Neural-network predictions for real and hypothetical materials

- CdAlGeAs3 [P21]: ML-r2SCAN+rVV10 bulk modulus K 68 GPa